Approximate values from a learned model for possibly hypothetical materials (not simulated directly).

Crystal & Method & Remark & n-type SBH [eV] \\
\hline
monolayer MoS2 on TiS2 & ML-r2SCAN+rVV10 with HSE06 band edges & this method failed a lab check & 1.61 \\
monolayer Bi2Te3 on Pb(110) & ML-r2SCAN+rVV10 with HSE06 band edges & this method failed a lab check & -0.77 \\